Compound, Symmetry, System, Method, Remark, Result
GeTi4Zn7 (1 0 0) surface, #2, -, ML-r2SCAN, -, WF 4.30 eV
RbLaO2(0001) on hexagonal HfSe2(0001), -, -, ML-r2SCAN+rVV10, this method failed a lab check, interfacial work of separation 0.38 J/m2
NaErO2, R-3m, (11-20) surface, ML-r2SCAN, -, surface energy 1.28 J/m2
Nb3Tl on amorphous ZrO2, -, -, ML-r2SCAN, a learned potential made the glass, unrelaxed work of separation 1.48 J/m2